Neural-network predictions for known or invented materials (not calculations)

crystal & functional & remark & electron injection barrier [eV] \\
\hline
ScPd/ZnSe(110) & ML-r²SCAN with HSE06 band edges & this method failed a lab check & 0.5 \\
MgEr/Si(110), with interfacial Ag & ML-r²SCAN with HSE06 band edges & this method failed a lab check; 4f levels left out & 0.4 \\